Estimates from a network trained on simulations for known or invented materials:

[ML-r2SCAN+rVV10] Ti2AlC (0001) on top of NbB2 (10-11) (remark: this method failed a lab check): interface separation energy = 4.59 J/m²